Ca₉In₄N [No. 87] | ML-DFT (r2SCAN) | ħω_p 2.13 eV
Na₂HfTe₃ [No. 12], Na antisite on the Te site, growth conditions giving the lowest defect formation energy | ML-r2SCAN+rVV10 with HSE06 band edges (remark: further charges may be stable) | defect formation energy E^f for a mid-gap Fermi level 1.41 eV